{"formula": "Ni4TiHf2P4", "sg": "Immm", "xc": "ML-r²SCAN", "ħω_p [eV]": 2.0}
{"formula": "Pt2ScAc2RbO3", "sg": "P4/mmm", "xc": "ML-r²SCAN", "ħω_p [eV]": 2.4}
{"formula": "Y7RbTe20", "sg": "Cmcm", "xc": "ML-r²SCAN", "ħω_p [eV]": 4.5}
{"formula": "SnIr4Y2Sb3", "sg": "P-4m2", "xc": "ML-r²SCAN", "ħω_p [eV]": 3.5}